Estimates for ideal, clean interfaces

Within ML-predicted r2SCAN+rVV10, a rhombohedral Tl2O(0001)/6H SiC(0001)A stack is found to have an ideal work of separation (W_sep) of 0.87 J/m^2. P63/mmc V2GaC(0001) on P-3m1 Mg3Sb2(0001) was studied in ML-predicted r2SCAN+rVV10 (remark: this method failed a lab check: work of separation), where its ideal work of separation (W_sep) equals 2.68 J/m^2. a hexagonal Al5C3N(0001)/zinc-blende ZnTe(111)A stack was studied in ML-predicted r2SCAN+rVV10, where its ideal work of separation (W_sep) equals 0.39 J/m^2. Within ML-predicted r2SCAN+rVV10, a cubic CaO(100)/orthorhombic Rb2PtS2(013) stack is found to have an ideal work of separation (W_sep) of 0.59 J/m^2. Within ML-predicted r2SCAN+rVV10, Fd-3m ZnCr2O4(100) on Pca21 PtGeSe(010) is found to have an ideal work of separation (W_sep) of 1.26 J/m^2. Within ML-predicted r2SCAN+rVV10, a fcc Pt(111)/NaTl-type LiGa(110) stack is found to have an ideal work of separation (W_sep) of 3.54 J/m^2. Within ML-predicted r2SCAN+rVV10, Al(001) in contact with Cu2O(111) (remark: this method failed a lab check: a work of adhesion's change between two substrates) is found to have a separation work of 2.33 J/m^2. Within ML-predicted r2SCAN+rVV10, a cubic Ir(110)/trigonal CaMg2As2(0001) stack (remark: this method failed a lab check: work of separation) is found to have an ideal work of separation (W_sep) of 2.91 J/m^2.